None of the values below was calculated or measured; each is a machine-learned estimate of what the named method would yield. Some random noise has been added.

The binding energy of the complex (positive = bound) for neutral defects for the Ta interstitial neighboring Sn at the Al position in rhombohedral perovskite LAO, according to ML-estimated HSE06, is -0.2 eV.
Next is a monovacancy with two Se substituted in its first shell in Si-I, where ML-estimated HSE06 puts the vacancy-dopant cluster binding energy (amount by which the neutral cluster lies below all its isolated neutral parts) at about 5.4 eV.
Within the ML-estimated r2SCAN+rVV10 approximation, the work of separation (relaxed, with the impurity staying on whichever surface gives the lower energy) for a film of Al(111) on molybdenum disilicide-structured MoSi$_2$(001) with 7.3e14 atoms/cm² of N at the interface (remark: this method has passed no lab check, and failed one on pairs that react) takes the value about 1.98 J/m2.
For the Mo_i defect at the interface that Ge(100) forms with Y (remark: an idealized interface), the bulk-to-interface transfer energy (dopant energy at the best interface site minus that in the semiconductor) at the ML-estimated r²SCAN level of theory is -2.8 eV.
At the ML-estimated HSE06 level, the total association energy (energy released when the vacancy and all dopants come together, all species neutral) for the C2BiV complex in diamond cubic Si (Fd-3m) is about 3.5 eV.
According to ML-estimated r²SCAN, the relaxed work of separation (impurity left on the energetically preferred surface) for a layer of Ru(0001) on a substrate of HfO$_2$(001) (tetragonal zirconia type) with a sheet density of 2.6e14 C atoms per cm² sandwiched between them (remark: not checked against measurements) equals 1.1 J/m2.
At the ML-estimated r2SCAN+rVV10 level, the impurity-modified work of separation for HfO$_2$(001) (tetragonal zirconia type) coated with Co(0001), with F impurities at 3.9e14 cm⁻² at the boundary (remark: this method failed a lab check: a work of adhesion's change between two substrates) is 1.6 J/m2.
In the case of the Pd(111)/Pt-ended delafossite-structured PtCoO$_2$(0001) interface after the addition of 12.5 atoms/nm² of O (remark: this method has passed no lab check, and failed one on pairs that react), the relaxed work of separation (impurity left on the energetically preferred surface) from ML-estimated r2SCAN+rVV10 is 3.2 J/m2.
Modelling Bi on Si's site next to interstitial Zr in diamond cubic Si (Fd-3m) with ML-estimated HSE06, one finds that the binding energy of the complex (neutral pair from neutral constituents, energy cost of separating the pair) is 0.26 eV.
With the ML-estimated HSE06 functional, the binding energy (positive if they attract) (between neutral defects) for the Ca_Si–Sr_Si complex in beta-silicon nitride works out to 1.6 eV.
Method: ML-estimated r²SCAN; property: best-site segregation energy (interface minus semiconductor interior); structure: the Ni interstitial at the Lu$_3$Si$_5$ (AlB2 type with ordered vacancies)/Si(111) interface (remark: an idealized interface); value: -1.6 eV.
If you need the interface segregation energy for In on a host lattice site sitting between the Cu (fcc) film and the SiGe(110) surface (remark: an idealized interface), ML-estimated r²SCAN gives -0.68 eV.
Entry for the interface between Pb(111) and CrB-structured NbB(010) containing H at an areal density of 4.8 nm^-2 (remark: this method has passed no lab check, and failed one on pairs that react): ML-estimated r2SCAN+rVV10 relaxed interfacial work of separation = 1.88 J/m2.
Going by ML-estimated r2SCAN+rVV10, the separation energy per unit area (after relaxation, impurity kept on the side that minimizes the energy) for the interface between Os(0001) and wurtzite-structured ZnO(10-10) containing 9.9 atoms/nm² of N (remark: this method failed a lab check: a work of adhesion's change between two substrates) should be 1.0 J/m2.
For reference, the ML-estimated HSE06 association energy for neutral defects (energy cost of separating the pair) for the complex formed by a F interstitial defect and Si-site As in zinc-blende Si0.5Ge0.5 (F-43m, #216, alloy in an ordered configuration) is about 1.7 eV.
According to ML-estimated HSE06, the interstitial binding energy (relative to the existing neutral cluster and a distant neutral interstitial, positive if bound) for the complex formed when Ru at an interstitial site joins a single S3V defect in diamond cubic Si (Fd-3m) equals 1.3 eV.
If you need the association energy (energy released on pairing, with all species neutral) for an extra Co atom on the monolayer paired with an adsorbed Co atom at nearest-neighbour distance in ML WSe$_2$, ML-estimated HSE06 gives 2.35 eV.
